SrNbVO6 (Pna21, orthorhombic) was studied in ML-HSE, where its estimated band gap E_g equals 3.75 eV. BaAg8Pb7O8F8 (P4/nmm, tetragonal) was studied in ML-HSE, where its estimated band gap E_g equals 1.89 eV. CsRbIn2Br8 (I-4, tetragonal) was studied in ML-HSE, where its estimated band gap E_g equals 4.17 eV. Within ML-HSE, La3MoO7 (C2221, orthorhombic) is found to have an estimated band gap E_g of 1.42 eV. Hf3GeO8 (P3m1, trigonal) was studied in ML-PBE0, where its estimated band gap E_g equals 6.62 eV. PbNiTe3 (Pnma, orthorhombic) was studied in ML-HSE, where its estimated band gap E_g equals 0.00 eV. Within ML-HSE, Ho3GaS2 (Immm) (remark: 4f levels left out) is found to have an estimated band gap E_g of 0.00 eV. IrRe7Ge8Se8Cl32 (P1) was studied in ML-HSE06+D3, where its estimated band gap E_g equals 2.03 eV. Ag2MgSn2F8 (Pnn2, orthorhombic) was studied in ML-HSE, where its estimated band gap E_g equals 3.67 eV. Hf2TiNi3 (Pmmn) was studied in ML-HSE, where its estimated band gap E_g equals 0.00 eV. Within ML-HSE, Ba2Pd3O4F2 (I4/mmm) is found to have an estimated band gap E_g of 1.72 eV. Within ML-HSE, InYMoO6 (P321, trigonal) is found to have an estimated band gap E_g of 3.65 eV.